NaAg2InCl6 [R3]; ML-r²SCAN+rVV10 (remark: without LO-TO splitting); ω_max(Γ) 279 1/cm
Ca₂Np₂O₇ [P2₁/m]; ML-DFT-r2SCAN (remark: without LO-TO splitting); ω_max(Γ) 715 1/cm
LiEuTi2O6 [Pmc21]; ML-DFT-r2SCAN (remark: without LO-TO splitting); ω_max(Γ) 809 1/cm
TlPd₂S₃ [P-3m1]; ML-DFT-r2SCAN (remark: without LO-TO splitting); ω_max(Γ) 350 1/cm
BaAg₃Ga₂ [C2/m]; ML-DFT-r2SCAN (remark: without LO-TO splitting); ω_max(Γ) 193 1/cm
gamma-AlO(OH) [Cmc2₁]; ML-DFT-r2SCAN (remark: without LO-TO splitting); ω_max(Γ) 3389 1/cm
NiMnFeNbO₆ [R3]; ML-DFT-r2SCAN (remark: without LO-TO splitting); ω_max(Γ) 733 1/cm
PbMnO3 [Pm-3m]; ML-r²SCAN+U (remark: without LO-TO splitting); ω_max(Γ) 482 1/cm
Rb4Re2S9 [P1]; ML-DFT-r2SCAN (remark: without LO-TO splitting); ω_max(Γ) 511 1/cm
MgBeTe₂ [P3m1]; ML-r²SCAN+rVV10 (remark: without LO-TO splitting); ω_max(Γ) 439 1/cm
K₄P₂O₆·4H₂O [P2₁/c]; ML-DFT-r2SCAN (remark: without LO-TO splitting); ω_max(Γ) 3575 1/cm
BeInGeN₃ [Cc]; ML-DFT-r2SCAN (remark: without LO-TO splitting); ω_max(Γ) 814 1/cm
Ra₇MgIr₂O₁₂ [R32]; ML-DFT-r2SCAN (remark: without LO-TO splitting); ω_max(Γ) 584 1/cm
ZnBe₁₃S₁₅ [P3m1]; ML-r²SCAN+rVV10 (remark: without LO-TO splitting); ω_max(Γ) 712 1/cm
Ba4Zn2SnS7 [P43]; ML-DFT-r2SCAN (remark: without LO-TO splitting); ω_max(Γ) 325 1/cm
Ba2Mn2O5 [Pbam]; ML-r²SCAN+U (remark: without LO-TO splitting); ω_max(Γ) 610 1/cm
CsInHfSe2S [Cmcm]; ML-DFT-r2SCAN (remark: without LO-TO splitting); ω_max(Γ) 309 1/cm
Al(SeH)Se [Pca2₁]; ML-DFT-r2SCAN (remark: without LO-TO splitting); ω_max(Γ) 1746 1/cm
ordered BaSe₀.₅S₀.₅ [R-3m]; ML-r²SCAN+rVV10 (remark: without LO-TO splitting); ω_max(Γ) 190 1/cm
Ca₂In₂O₅ [Pbcm]; ML-r²SCAN+U (remark: without LO-TO splitting); ω_max(Γ) 658 1/cm
Ra₄Ti₂Sb₆SO₂₆ [P2₁/c]; ML-DFT-r2SCAN (remark: without LO-TO splitting); ω_max(Γ) 892 1/cm
Zn₂PIO₇ [Pc]; ML-DFT-r2SCAN (remark: without LO-TO splitting); ω_max(Γ) 1077 1/cm
YNaW₂O₈ [C2/m]; ML-DFT-r2SCAN (remark: without LO-TO splitting); ω_max(Γ) 947 1/cm
Ho₂I₃Cl₃O₁₈ [I222]; ML-r²SCANh (remark: without LO-TO splitting); ω_max(Γ) 1093 1/cm